We used a machine-learned model to estimate what the named method would give for every value below; these are not calculations or measurements. Some random noise has been added.

As for the Re(0001)/monoclinic tungsten trioxide-structured WO3(010) stack with 4.5 oxygen atoms per square nanometre between the layers (remark: this method failed a lab check: a work of adhesion's change between two substrates), the relaxed separation work (lower of the values for leaving the impurity on the film or on the substrate) with surrogate r2SCAN+rVV10 comes out at 1.09 J/m2.
The value we adopt for the surrogate HSE association energy (neutral pair from neutral constituents, energy cost of separating the pair) of Co on Si's site next to interstitial Pt in zinc-blende SiGe (F-43m, an ordered alloy) is 1.9 eV.
In the case of an interface between Ru2Si and SiGe(110) containing carbon occupying one Si site (remark: an idealized interface), the energy of segregation (dopant at the optimal interface site minus dopant in the semiconductor) from surrogate r²SCAN is about 0.60 eV.
The binding energy (positive if they attract) (between neutral defects) that surrogate HSE assigns to a Cu interstitial paired with a W interstitial (Cuᵢ–Wᵢ) in silicon-I is 0.86 eV.
If surrogate HSE is used for O on Te's site next to interstitial Ti in zinc-blende CdTe (F-43m), the resulting pair binding energy (positive means attraction) for neutral pair from neutral constituents is 1.90 eV.
The entry for a film of Ti(0001) on Ga-terminated 211 MAX-structured Ti2GaC(0001) with 3.5 atoms of magnesium per square nanometre at the interface (remark: not checked against measurements) records the surrogate r²SCAN film-substrate work of separation (including relaxation, with the impurity remaining on the surface where it is more stable) as 2.88 J/m2.
The predicted pair binding energy (neutral pair from neutral constituents, positive = bound) for the Hf(i)-Pt(i) complex in zinc-blende Si0.5Ge0.5 (chemically ordered alloy), using surrogate HSE, is 1.4 eV.
Surrogate HSE | a Sb dopant on an O site complexed with Au in an interstitial position (Sb<sub>O</sub>–Au<sub>i</sub>) in quartz (SiO<sub>2</sub>) (P3<sub>2</sub>21) | pair binding energy (positive if bound) for neutral pair from neutral constituents | 1.0 eV
